{"compound": "Mn2Pb7Ge6O21", "space_group": "R3c, no. 161", "method": "ML-HSE06 hybrid DFT", "predicted energy band gap [eV]": 3.27}
{"compound": "film of a-Al0.5Ta0.5O1.22N0.52 on Si", "method": "ML-r2SCAN with hybrid band edges", "remark": "a learned potential made the glass; this method failed a lab check", "conduction band offset (CBO, Al0.5Ta0.5O1.22N0.52 minus Si) [eV]": 0.45}
{"compound": "Pnma Sr3SiO(010) on F-43m CdSe(110)", "method": "ML-r2SCAN+rVV10 with HSE06 band edges", "valence band offset ΔEv (positive if lower in CdSe) [eV]": 1.69}
{"compound": "Al8SnIr7O28", "space_group": "P1", "method": "ML-HSE06 hybrid DFT", "predicted energy band gap [eV]": 0.65}
{"compound": "Fm-3m SnTe(110) on I4/mmm Ca4As2O(001)", "method": "ML-r2SCAN+rVV10", "remark": "this method failed a lab check", "interfacial work of separation [J m⁻²]": 0.69}
{"compound": "β-In0.5Ga1.5O3/β-Al0.5Ga1.5O3 interface, coherently strained to (001)-oriented β-Ga2O3", "method": "an ML model of a dielectric-dependent hybrid + spin-orbit coupling", "remark": "this method failed a lab check", "valence band offset ΔEv (positive if lower in β-Al0.5Ga1.5O3) [eV]": 0.10}
{"compound": "Au2Pb3RhAlZr2", "space_group": "Cm, no. 8", "method": "ML-r2SCAN meta-GGA", "room-temperature resistivity [μΩ·cm]": 71}
{"compound": "ZnAlSbSe", "space_group": "R3m", "method": "ML-r2SCAN+rVV10", "mean κ_lat at room temperature with no phonon–isotope scattering (r2SCAN phonon BTE) [W m⁻¹ K⁻¹]": 10.1}
{"compound": "CdTe(110)/ZrSe3(001)", "method": "ML-r2SCAN+rVV10 with HSE06 band edges", "valence band offset ΔEv (positive if lower in ZrSe3) [eV]": 0.31}
{"compound": "amorphous Sb79Al21 oxide", "method": "ML-r2SCAN meta-GGA", "remark": "a learned potential made the glass", "formation energy E_f [eV per atom]": -2.02}
{"compound": "single-layer ZrS2 contacted by PtTe", "method": "ML-r2SCAN+rVV10", "unrelaxed interfacial cleavage energy [J m⁻²]": 0.29}
{"compound": "Cs2Te8PtSe8", "space_group": "P-1, no. 2", "method": "ML-r2SCAN+rVV10, averaged at 300 K", "mean hole effective mass mh* [m₀]": 1.20}
{"compound": "W5Ta3", "space_group": "Im-3m, no. 229", "method": "ML-r2SCAN meta-GGA", "rigidity modulus [GPa]": 107}
{"compound": "amorphous Si62B38 at 2.311 g/cm³", "method": "ML-r2SCAN+rVV10", "remark": "a learned potential made the glass", "elastic modulus (E) [GPa]": 140}
{"compound": "CuRe2", "space_group": "P63/mmc, no. 194", "system": "(0001) slab", "method": "ML-r2SCAN meta-GGA", "specific surface energy [J m⁻²]": 2.39}
{"compound": "LaH2Br", "space_group": "R-3m, no. 166", "system": "point defect Y_La", "method": "ML-r2SCAN+rVV10 with HSE06 band edges", "remark": "further charges may be stable", "(0/+) donor level above the valence band [eV]": 0.30}
{"compound": "Zr-Al-Sc-O glass (cation ratio Zr:Al:Sc = 46:42:12)", "method": "ML-r2SCAN+rVV10", "remark": "a learned potential made the glass", "elastic modulus (E) [GPa]": 144}
{"compound": "Co9FeAl3Mn4Si2Ge", "space_group": "I4/mmm, no. 139", "method": "ML-r2SCAN meta-GGA", "plasma energy ħω_p [eV]": 3.56}
{"compound": "bilayer AgNH3Br", "method": "ML-r2SCAN+rVV10", "remark": "this method failed a lab check", "work of adhesion [J m⁻²]": 0.325}
{"compound": "MnTl3Cl7", "space_group": "Cm, no. 8", "method": "ML-r2SCAN+rVV10", "hole effective mass mh* [m₀]": 1.34}
{"compound": "Cs3S2F", "space_group": "R-3c, no. 167", "method": "ML-r2SCAN+rVV10", "formation energy per atom [eV per atom]": -1.71}
{"compound": "In2RuLaBa", "space_group": "P4/mmm, no. 123", "system": "(100) slab", "method": "ML-r2SCAN meta-GGA", "workfunction [eV]": 2.93}
{"compound": "Fe3Al4Nb3Ta20", "space_group": "P1, no. 1", "method": "ML-r2SCAN meta-GGA", "plasma energy ħω_p [eV]": 2.10}
{"compound": "YAl5", "space_group": "P6/mmm", "system": "(11-22) surface", "method": "ML-r2SCAN meta-GGA", "workfunction [eV]": 4.07}
{"compound": "CaSb2O4", "space_group": "P21/c, no. 14", "system": "pair of Ca_Sb and Sb_Ca antisite defects, charge: 0", "method": "ML-r2SCAN+U", "site-exchange energy for two neighboring atoms [eV]": 1.63}
{"compound": "FeGaLaTe2Se2", "space_group": "P-1, no. 2", "method": "ML-r2SCAN+rVV10", "mean κ_lat at room temperature with no phonon–isotope scattering (r2SCAN phonon BTE) [W m⁻¹ K⁻¹]": 1.13}
{"compound": "MgLa8O5", "space_group": "C2/m, no. 12", "method": "ML-r2SCAN meta-GGA", "bulk elastic modulus [GPa]": 64}
{"compound": "HfLa2RaN4", "space_group": "Cmcm, no. 63", "method": "ML-HSE06 hybrid DFT", "electronic contribution to the dielectric constant": 6.43}
{"compound": "AlCuPt2", "space_group": "Fm-3m, no. 225", "system": "(110) slab", "method": "an ML model of the study of adsorption in HSE06 (starting from r2SCAN's structures)", "HSE06 adsorption energy of HCOO [eV]": -1.56}
{"compound": "InHf4C3", "space_group": "P63/mmc, no. 194", "method": "ML-r2SCAN meta-GGA", "bulk elastic modulus [GPa]": 176}
{"compound": "MgB2 on N-terminated diamond(110)", "method": "ML-r2SCAN with HSE06 band edges", "remark": "this method failed a lab check", "n-type Schottky barrier [eV]": 2.46}
{"compound": "Co4Ga20NdCa", "space_group": "P4/mmm, no. 123", "method": "ML-r2SCAN meta-GGA", "formation energy per atom [eV per atom]": -0.26}